Surrogate-model predictions for real and hypothetical materials (not first-principles results)

ML-r²SCAN gives Co2Ta3Cu [P4/mmm] (remark: probably metallic, and in good metals electrons carry most of the heat) a κ_min of 0.87 W/m·K.